Compound, Symmetry, System, Method, Remark, Result
K₃Ag₃As₂Se₆S₂, "Ia-3, No. 206", at T = 300 K, ML-r2SCAN+rVV10, -, phonon thermal conductivity of the isotopically pure crystal 0.291 W m-1 K-1
monoclinic Al₂O₃(100) deposited on cubic ZnF₂(110), -, -, ML-r2SCAN+rVV10, this method failed a lab check, W_sep 0.99 J/m²
PbI₂(0001) [4H polytype]/InP(110) stack, -, -, ML-r2SCAN+rVV10 with HSE06 band edges, -, valence-band offset (PbI₂ minus InP) -1.27 eV
scandium gallium aluminum oxide ScGa₅Al₆O₁₈, "Pmc2₁, No. 26", -, ML-HSE06 hybrid DFT, -, formation energy -2.69 eV atom⁻¹
Pt with Sc in solid solution (550 K), -, -, ML-r2SCAN meta-GGA, -, grain boundary segregation free energy -0.17 eV
"InAs/In₀.₇₅Al₀.₂₅As₀.₅P₀.₅, (001) orientation, at the in-plane lattice constant of InP", -, -, ML-HSE06+SOC, this method failed a lab check, conduction-band offset (In₀.₇₅Al₀.₂₅As₀.₅P₀.₅ minus InAs) 0.58 eV
Pd4Ta2Mn3C3, C2/c, -, ML-r2SCAN meta-GGA, -, estimated energy band gap 0.00 eV
amorphous Hf40Zr39La21 oxide, -, -, ML-r2SCAN+rVV10, a learned potential made the glass, energy of formation ΔE_f -3.74 eV atom⁻¹
amorphous Sr63Y23Zr14 oxynitride with 50% N, -, -, ML-r2SCAN with HSE06's shift, a learned potential made the glass; this method failed a lab check, estimated optical band gap E_g from the Tauc plot 2.60 eV
KTa0.25Nb0.75O3/BiInO3 on KTaO3(001), -, -, an ML model of a dielectric-dependent hybrid+SOC, this method failed a lab check, valence-band offset (KTa₀.₂₅Nb₀.₇₅O₃ minus BiInO₃) -0.73 eV
"In₀.₁₈₇₅Al₀.₈₁₂₅As₀.₅P₀.₅/Hg₀.₀₆₂₅Zn₀.₉₃₇₅S₀.₀₆₂₅Se₀.₉₃₇₅, (001) orientation, at the in-plane lattice constant of InAs", -, -, ML-HSE06+SOC, this method failed a lab check, conduction-band offset (Hg₀.₀₆₂₅Zn₀.₉₃₇₅S₀.₀₆₂₅Se₀.₉₃₇₅ minus In₀.₁₈₇₅Al₀.₈₁₂₅As₀.₅P₀.₅) -0.20 eV
Sr4ScO5, P-1, -, ML-r2SCAN meta-GGA, -, estimated energy band gap 0.00 eV